Estimates from a network trained on simulations for real and hypothetical materials (not simulated directly).

| crystal | symmetry | case | theory | remark | result |
|---|---|---|---|---|---|
| (10-10) AlCsSb5Y3 surface | P63mc, #186 | - | ML-r2SCAN+rVV10 | - | surface formation energy 0.65 J m-2 |
| LaSc0.5Al0.5O3/potassium niobate heterojunction, pseudomorphic on Ba0.5Sr0.5HfO3(001) | - | - | an ML model of a dielectric-dependent hybrid + SOC | this method failed a lab check | valence band offset of the first layer with respect to the second layer -0.32 eV |
| silicon disulfide (010) (Ibam) grown on molybdenum phosphide (10-10) (P-6m2), fit 2 | - | - | ML-r2SCAN+rVV10 | this method failed a lab check | work of separation (WoS) 0.25 J m-2 |
| Li3MgGaBi2 | C2 | - | ML-HSE06 | - | predicted E_gap 0.48 eV |
| Sr2UO2(NO4)2 | Pnnm | (210) surface, from the bulk band edges | ML-r2SCAN | - | ionization potential 7.35 eV |
| ruthenium (0001)–ML arsenene interface | - | - | ML-r2SCAN+rVV10 with HSE06 band edges | this method failed a lab check | n-type Schottky barrier height 0.86 eV |
| Ag4Ge2HgS8Zn | C2, #5 | - | ML-r2SCAN+rVV10 | - | modulus of rigidity (G) 16.4 GPa |
| CsTaN2 | P63/mmc | - | ML-r2SCAN, quasi-harmonic to first order | - | r2SCAN-calculated average linear thermal expansivity at T = 300 K 9.1 ppm/°C |
| RbPrSe2 (10-14) (R-3m)/silica (100) (I-42d) heterointerface | - | - | ML-r2SCAN+rVV10 with HSE06 band edges | 4f levels left out | valence band offset of the film with respect to the substrate 3.63 eV |
| 4H silicon carbide (10-10)/arsenic telluride (100) (C2/m) heterointerface, fit 2 | - | - | ML-r2SCAN+rVV10 with HSE06 band edges | - | valence band offset of the film with respect to the substrate -1.25 eV |
| OsCa8Ge7As12P4 | P1 | - | ML-HSE06 | - | predicted E_gap 0.88 eV |
| a-ZrO2-WO3-ZnO-In2O3 (molar ratio 44.1:29.7:23.6:2.6) | - | - | ML-r2SCAN | a learned potential made the glass | dielectric constant κ (static) 17.0 |
| (111) fcc Mg surface | - | - | ML-RPBE | - | ΔE_H (RPBE) -0.03 eV |
| Ba3CuIr2P6Pt20 | Immm, #71 | - | ML-r2SCAN | - | modulus of rigidity (G) 59 GPa |
| In0.8125Al0.0625Ga0.125Sb/indium antimonide heterojunction, pseudomorphic on InAs0.3125Sb0.6875(001) | - | - | ML-HSE06 + SOC | this method failed a lab check | valence band offset of the first layer with respect to the second layer -0.08 eV |
| Ga0.75In0.25As/Ge0.0625Si0.9375 heterojunction, pseudomorphic on Si0.25Ge0.75(001) | - | - | ML-HSE06 + SOC | this method failed a lab check | valence band offset of the first layer with respect to the second layer 0.24 eV |